Compound, Space group, System, Theory, Migration energy barrier [eV]
tetragonal Ir2GaRh5Mg2, P4/mbm, "interstitial rhodium diffusion, path: the easiest", ML-r2SCAN on a learned potential's paths, 0.3
cubic CdTe, F-43m, "interstitial cadmium diffusion, ion charge: 2, path: the easiest", ML-HSE06 on a learned potential's paths, 0.5
cubic CaF2, -, "vacancy-mediated fluorine self-diffusion, ion charge: -1, path: the easiest", ML-r2SCAN on a learned potential's paths, 0.4
cubic BiIn8As7, F-43m, "interstitial indium diffusion, ion charge: 3, path: the easiest", ML-r2SCAN on a learned potential's paths, 0.7
YNi2Mg, Pmma, "Ni migration by the vacancy mechanism, path: the easiest", ML-r2SCAN on a learned potential's paths, 0.9
orthorhombic ordered Mg0.75Cd0.25Ga2SeO3, Pnma, "vacancy-mediated magnesium self-diffusion, ion charge: 2, path: the easiest", ML-r2SCAN on a learned potential's paths, 1.7
orthorhombic MoGaMgO4, Imma, "vacancy-mediated oxygen self-diffusion, path: the easiest", ML-r2SCAN on a learned potential's paths, 1.2
rhombohedral LaMgPSe, R3m, "vacancy-mediated magnesium self-diffusion, ion charge: 2, path: the easiest", ML-r2SCAN+rVV10 on a learned potential's paths, 1.2